Estimates from a network trained on simulations:

Calculations on non-crystalline W-Ba-O (cation ratio W:Ba = 76:24) with ML-r2SCAN+rVV10 (remark: a learned potential made the glass) yield a formation energy of -2.52 eV atom⁻¹. With ML-r2SCAN+rVV10, we obtain for amorphous Si67Mg23La10 oxide (remark: a learned potential made the glass) a formation energy of -3.07 eV atom⁻¹.